These calculated values have been blurred a little, so none is exact.

Method: approximate HSE06 hybrid DFT; property: E_bind (neutral pair from neutral constituents, energy cost of separating the pair); structure: a complex of a nitrogen-on-oxygen substitution and a nitrogen-on-oxygen substitution in zircon (O4SiZr); value: 1.5 eV.
Within the approximate r2SCAN with hybrid band edges approximation, the VBM of InGaAs2 relative to Zr0.7Mg0.3O1.7 for the a-Zr0.7Mg0.3O1.7/InGaAs2 interface (remark: a learned potential made the glass; this method failed its lab check) takes the value 2.8 eV.
In the case of Ti (10-11)/1L MoSSe (Se side down) (remark: the sheet didn't stay whole), the work of separation without relaxation from approximate r2SCAN+rVV10 is about 3.02 J/m^2.
Estimated ΔE_seg (GaAs bulk → interface) for beryllium sitting on aluminum or gallium sites where the Al0.25Ga0.75As layer meets the underlying GaAs(001) (2D concentration of 1.56×10¹⁴ atoms per cm²) (approximate r2SCAN meta-GGA): about 0.02 eV.
The approximate r2SCAN meta-GGA prediction for the solute segregation energy at the strongest trapping site of Ba dissolved in Ir at 750 K is about -3.68 eV.
We consider B in a void of the film (site 1, with 3 Ti and 5 Ge as neighbours) at a contact of amorphous Ti0.50Ge0.50 on Ge, sample 2, for which the approximate r2SCAN (VASP, relaxed, k points: 4) n-SBH change is about 0.12 eV.
We report the approximate r2SCAN meta-GGA ΔE_seg (Al0.25Ga0.75N bulk → interface) for silicon sitting on aluminum or gallium sites where the Al0.25Ga0.75N layer meets the underlying GaN(0001) (2D concentration of 2.85×10¹⁴ atoms per cm²) as 0.0 eV.
Approximate HSE06 hybrid DFT three-dimensional migration energy for Zn migration by the interstitial mechanism in GaAs (F-43m, zinc-blende, charge +2): about 0.10 eV.
Checked the approximate HSE06 hybrid DFT E_bind ((Al(Si)–B(Si))[0] formed from Al(Si)[0] + B(Si)[0], energy cost of separating the pair) for a complex of a boron-on-silicon substitution and an aluminum-on-silicon substitution in 3C-CSi (F-43m, no. 216) (remark: Al_Si(0) may not be converged) and got 0.2 eV.
For the CBM of MoTe2 relative to antimonene for the MoTe2/antimonene vdW heterojunction, the approximate r2SCAN+rVV10 with HSE06 band edges value is -0.44 eV.
The approximate r2SCAN (Ansatz, on a learned potential's structure, mesh ang: 32) value of the per-defect segregation energy for a Σ9(221) grain boundary in Mo, second form, with its roomy atom taken out is about -3.12 eV.
